Compound & Symmetry & Case & Functional & Remark & Result \\
\hline
Y$_{2}$VO$_{4}$(AsO$_{4}$) & I$\bar{4}$m2 & - & ML-DFT-HSE06 & - & clamped-ion dielectric permittivity ε(∞) 3.48 \\
TcTiSb$_{4}$(010) surface & P2/m & - & ML-DFT-r2SCAN & - & electron work function 4.61 eV \\
K$_{2}$BaTiS$_{5}$(10$\bar{1}$) surface & P2$_{1}$ & - & ML-DFT-r2SCAN & - & VBM depth below vacuum 3.91 eV \\
Cu2CdGeS4 & Pmn21 & Zn on Cu's site & ML-r2SCAN with HSE06 band edges & further charges may be stable & donor level (0/+) above E$_{v}$ 1.64 eV \\